Machine-learning estimates, not calculations

estimated r²SCAN+rVV10 gives P6/mmm YSi2(11-20) on R3c BaB2O4(11-20) (remark: this method failed a lab check: work of separation) a work of separation W_sep of 1.21 J m-2.

estimated r²SCAN+rVV10 predicts that the HfMo2(100) [Fd-3m]/Ti3Ge(110) [I-4] interface has a work of separation W_sep of 4.05 J m-2.

estimated r²SCAN+rVV10 predicts that Fm-3m InTe(111) on Pnma SnS(100) (remark: this method failed a lab check: work of separation) has a work of separation W_sep of 0.39 J m-2.

estimated r²SCAN+rVV10 gives the Co2FeAl(110) [Fm-3m]/Rb2PbCl6(110) [Fm-3m] interface (remark: this method failed a lab check: work of separation) a work of separation W_sep of 1.56 J m-2.

estimated r²SCAN+rVV10 gives the Ru7B3(11-20) [P6_3mc]/TaSi2(10-10) [P6_422] interface a work of separation W_sep of 5.19 J m-2.

estimated r²SCAN+rVV10 gives the Ti3Ge(110) [I-4]/Cr(100) [Im-3m] interface a work of separation W_sep of 2.85 J m-2.

estimated r²SCAN+rVV10 predicts that Pm-3n V3Sb(100) on Fm-3m SrF2(111) (remark: this method failed a lab check: work of separation) has a work of separation W_sep of 0.83 J m-2.

estimated r²SCAN+rVV10 gives the K(111) [Im-3m]/Ir(100) [Fm-3m] interface a work of separation W_sep of 1.68 J m-2.